{"formula": "Ba3Sr9Zn4Sb8O36", "sg": "Ama2", "xc": "ML-r2SCAN+rVV10", "electron effective mass [mₑ]": 0.36}